Estimated by a model fitted to DFT

## α-Al2O3 [R-3c], Te_O substitutional defect adjacent to Te occupying one O site
ML-HSE06 results
pair binding energy (Te_O(+1) + Te_O(+2) → Te_O–Te_O(+3)): 1.09 eV

## HfO2 [Pca21], migration of interstitial N, polar orthorhombic, charge +5
surrogate r2SCAN results
hopping barrier for long-range diffusion: 1.01 eV

## 3C-SiC, one Cl atom in place of a host C atom adjacent to a single Sn atom replacing Si
estimated HSE06 results
remark: shallow levels aren't counted
+2/+1 transition level relative to the CBM (downward): 0.66 eV